Values estimated by a neural network for materials that may not exist (not calculations)

Calculations on Mg3LaNb3O12 (R3) (at 300 K) with ML-r2SCAN yield an isotope-pure lattice thermal conductivity (LTC) of 3 W m-1 K-1.